## Ca₂YAg₃ (P4/mmm, No. 123)
ML-r2SCAN meta-GGA results
modulus of rigidity (G): 20.4 GPa

## P63mc ZnO(11-20) on Pnnm RuAs2(101)
ML-r2SCAN+rVV10 with HSE06 band edges results
valence-band edge of ZnO above that of RuAs₂: -2.02 eV

## Mg6ON2 (P-31m)
ML-r2SCAN meta-GGA results
modulus of rigidity (G): 43.5 GPa

## IrAsO₃ (P2₁2₁2, No. 18), (011) face
ML-r2SCAN meta-GGA results
valence band maximum below the vacuum level: 5.34 eV

## crystalline Be₃WN₄ gate electrode on HfO₂
ML-r2SCAN meta-GGA results
remark: a learned potential made the glass
unrelaxed work of adhesion: 2.59 J m⁻²

## cubic Ca (111)/rhombohedral LaSb₅O₁₂ (10-11)
ML-r2SCAN+rVV10 with HSE06 band edges results
remark: this method failed a lab check
n-type Schottky barrier: 0.62 eV

## Ga (Fm-3m), dilute Ba solute
ML-r2SCAN meta-GGA results
ΔH_sol (elemental solute reference): 1.36 eV

## BiCu₇O₁₂ (Im-3, No. 204)
ML-r2SCAN+U results
electron band mass: 1.88 m₀